Calculated results with some random noise added

With approximate HSE06, we obtain for Sr on Hf's site next to Zr on Hf's site in m-HfO2 (remark: the host may rearrange around Sr_Hf(0)) an energy released by the reaction Sr_Hf(0) + Zr_Hf(0) → Sr_Hf–Zr_Hf(0) of -0.28 eV.

Calculations on a vacancy of Al next to a vacancy of N in wurtzite AlN (P63mc) with approximate HSE06 yield a transition level below conduction band (-1/-2) of 2.69 eV.